Machine-learning estimates, not calculations

1. Pa-3 PtP2(110) on P-4m2 InGaP2(100) [zincblende (110)]: surrogate r²SCAN+rVV10 ideal work of separation (W_sep) 1.95 J/m2